Ag2SiS3(001) with a Ti3AlC2(0001) overlayer / ML-r2SCAN+rVV10 with HSE06 band edges (remark: this method failed a lab check) / electron injection barrier: 0.6 eV
Si(001) with a ScAl3 overlayer, with Bi segregation / ML-r2SCAN with HSE06 band edges (remark: this method failed a lab check) / electron injection barrier: 0.2 eV
glassy 75.8SnO2·18P2O5·6.2In2O3 / ML-r2SCAN+rVV10 (remark: a learned potential made the glass) / energy of formation ΔEf: -1.9 eV per atom
glassy As46Sb12Te24Se18 / ML-r2SCAN+rVV10 (remark: a learned potential made the glass) / material density: 5.2 g cm⁻³
ZnC2N2 (space group C2/m), carbon monovacancy / ML-HSE06 (remark: further charges may be stable) / (+/0) defect level above the top of the valence band: 1.7 eV
Na2MgSnS4 (space group I-42d) / ML-r2SCAN+rVV10 / hole effective mass mh*: 1.7 m_0
ZrMgP2Se6 (space group P1) / ML-r2SCAN+rVV10 / estimated electronic band gap: 1.3 eV
Y4Se5Te (space group C2/m) / ML-r2SCAN / estimated electronic band gap: 0.4 eV
K3Sb(0001) on top of CuGaS2(110), fit 2 / ML-r2SCAN+rVV10 (remark: this method failed a lab check) / work of separation: 0.5 J/m²
Sc2Ru12P7 (scandium ruthenium phosphide) (space group P-6), (20-21)-oriented surface / ML-RPBE / DFT-RPBE adsorption energy E_ads of H: -0.8 eV
amorphous Si74Al15Ta11 oxynitride with 33% N / ML-r2SCAN (remark: a learned potential made the glass) / per-atom formation energy: -2.2 eV per atom
fcc Mg, dilute Hf impurity / ML-r2SCAN / ΔH_sol (elemental solute reference): 0.8 eV